{"compound": "Sr2Ir3", "space_group": "Cmce", "system": "neutral Ir vacancy (VIr), Ir-rich", "method": "ML-r2SCAN", "energy of formation [eV]": 1.40}
{"compound": "Zn4OS3", "space_group": "Pmn21", "system": "neutral Zn vacancy (VZn), Zn-rich", "method": "ML-r2SCAN", "energy of formation [eV]": 4.31}
{"compound": "Au11Si8", "space_group": "Pnma", "system": "neutral Au vacancy (VAu), Au-rich", "method": "ML-r2SCAN", "energy of formation [eV]": 0.54}
{"compound": "HfGe2N4", "space_group": "R-3m", "system": "neutral N vacancy (VN), N-rich", "method": "ML-r2SCAN", "energy of formation [eV]": 2.16}
{"compound": "GeBi4O7", "space_group": "P-3m1", "system": "neutral Bi vacancy, Bi-rich", "method": "ML-r2SCAN+rVV10", "energy of formation [eV]": 1.83}
{"compound": "Pd3Pt", "space_group": "Pm-3m", "system": "neutral Pt vacancy, Pt-rich", "method": "ML-r2SCAN", "energy of formation [eV]": 1.35}
{"compound": "HfSiPN3O2", "space_group": "P21/c", "system": "neutral O vacancy (VO), O-rich", "method": "ML-r2SCAN", "energy of formation [eV]": 5.53}
{"compound": "MnNb3CrMoO12", "space_group": "P-42m", "system": "neutral O vacancy (VO), O-rich", "method": "ML-r2SCAN", "energy of formation [eV]": 4.62}